ML-r²SCAN+rVV10 with HSE06 band edges gives a cubic CuBr(110)/tetragonal K₂MgH₄(001) stack a valence offset (film less substrate) of 0.41 eV.

ML-r²SCAN+rVV10 with HSE06 band edges predicts that a cubic SrTiO₃(100)/cubic Se(100) stack, fit 2 has a valence offset (film less substrate) of -1.23 eV.

ML-r²SCAN+rVV10 with HSE06 band edges predicts that a cubic KBr(100)/cubic SiGe(110) stack has a valence offset (film less substrate) of -2.58 eV.

ML-r²SCAN+rVV10 with HSE06 band edges gives an orthorhombic BaTiO₃(010)/paraelectric BaAl₂O₄(0001) stack, fit 2 a valence offset (film less substrate) of 0.42 eV.

ML-r²SCAN+rVV10 with HSE06 band edges gives P-4m2 InGaP2(112) [zincblende (110)] on Fm-3m PbF2(110) a valence offset (film less substrate) of 3.09 eV.

ML-r²SCAN+rVV10 with HSE06 band edges predicts that a cubic La₂O₃(110)/cubic AlAs(110) stack has a valence offset (film less substrate) of -2.66 eV.

ML-r²SCAN+rVV10 with HSE06 band edges predicts that a rhombohedral LiNbO₃(11-20)/cubic YNiBi(110) stack has a valence offset (film less substrate) of -4.55 eV.

ML-r²SCAN+rVV10 with HSE06 band edges gives a hexagonal InGaO₃(11-20)/orthorhombic ScAlN₂(110) [wurtzite (10-10)] stack, fit 2 a valence offset (film less substrate) of -1.52 eV.